1. AgBS4O14 (P21/c): ML-r2SCAN bulk modulus 21.0 GPa
2. Sr2Al6Ga8CI2 (P-43m): ML-r2SCAN bulk modulus 59 GPa